ML estimates (not simulated directly).

AlSb0.5625As0.4375/In0.0625Al0.875Ga0.0625As heterojunction grown on In0.55Ga0.45As(110) by ML-HSE06+SOC (remark: this method failed a lab check) => ΔEc (In0.0625Al0.875Ga0.0625As relative to AlAs0.4375Sb0.5625) -0.07 eV